A fitted model's guesses for materials that may not exist (not calculations):

We ran ML-r²SCAN+rVV10 on niobium (110) bonded to yttrium orthoaluminate (010) (orthorhombic perovskite structure) (remark: this method failed a lab check) and found that its separation work is 2.7 J/m2. We ran ML-r2SCAN meta-GGA on scandium gallium copper germanide (Sc16Ga3Cu2Ge) in Imm2 and found that its formation energy is -0.3 eV atom⁻¹.